# Machine-learning estimates for materials that may not exist

We ran ML-r2SCAN on the (Pd_Pb + Pb_Pd) defect complex in NaPd3Tl4Pb in #156 (charge: 0) and found that its total energy change on exchanging the positions of two nearby atoms is 1.13 eV.